These calculated values have been blurred a little, so none is exact

According to approximate HSE06 hybrid DFT, a Mg-for-Hf substitution paired with an Al-for-Hf substitution (Mg<sub>Hf</sub>–Al<sub>Hf</sub>) in ferroelectric orthorhombic HfO<sub>2</sub> has a binding energy (positive if they attract) (Al_Hf(-1) + Mg_Hf(-2) → Al_Hf–Mg_Hf(-3)) of 0.15 eV.